Predictions of a model fitted to DFT.

When amorphous Ga–Si–Se–S (9 at.% Ga, 22 at.% Si, 48 at.% Se and 21 at.% S) is calculated with an ML model of a learned potential, the ρ_mass is 3.1 g/cm3.

We ran ML-DFT (r2SCAN) on Ti3AlGeSi4 (Cmcm) and found that its bulk elastic modulus is 136 GPa.